Estimates for ideal, clean interfaces

{"compound": "rhombohedral KErTe2 (10-14) covered by L12 ScRh3 (110)", "method": "surrogate r2SCAN+rVV10", "remark": "this method failed a lab check: work of separation", "work of interfacial separation [J/m2]": 1.77}
{"compound": "Pm-3m NiAl(110) on Pnma Sr3GeO(100)", "method": "surrogate r2SCAN+rVV10", "remark": "this method failed a lab check: work of separation", "work of interfacial separation [J/m2]": 1.32}